Estimated by a model fitted to DFT

P63/mcm Hf5Ge3(10-11) on Pnma LaScO3(111) / estimated r2SCAN+rVV10 (remark: this method failed a lab check: work of separation) / work of separation W_sep 2.2 J/m^2
Pd₃B(001) with a Pd₄Se(001) overlayer / estimated r2SCAN+rVV10 / work of separation W_sep 3.3 J/m^2
Nb₃B₄(001) with a PtIn₂(110) overlayer / estimated r2SCAN+rVV10 / work of separation W_sep 3 J/m^2
rhombohedral MoS₂(0001) with a TaS₂(0001) overlayer / estimated r2SCAN+rVV10 (remark: this method failed a lab check: work of separation) / work of separation W_sep 0.4 J/m^2
PaAs(100) with a Co₂MnSi(111) overlayer / estimated r2SCAN+rVV10 / work of separation W_sep 3.6 J/m^2
Nb₃Au(110) with an Ir₂Si(010) overlayer / estimated r2SCAN+rVV10 / work of separation W_sep 5.4 J/m^2
RbHoS₂(10-14) with a SrIn₂P₂(10-10) overlayer / estimated r2SCAN+rVV10 / work of separation W_sep 0.6 J/m^2
Zn(0001)/KTaO₃(110) (cubic perovskite structure) / estimated r2SCAN+rVV10 (remark: this method failed a lab check: a work of adhesion's change between two substrates) / work of separation W_sep 0.6 J/m^2
Hf(10-11) with a Ti₃AlC(110) overlayer / estimated r2SCAN+rVV10 / work of separation W_sep 4.5 J/m^2
BaAgP(0001) with a Sb₂Te₃(0001) overlayer / estimated r2SCAN+rVV10 / work of separation W_sep 0.7 J/m^2
AlAsO₄(0001) with a rhombohedral Ga₂O₃(0001) overlayer / estimated r2SCAN+rVV10 / work of separation W_sep 1.8 J/m^2
VB₂(10-12) with a Ti₄O₅(001) overlayer / estimated r2SCAN+rVV10 / work of separation W_sep 3.7 J/m^2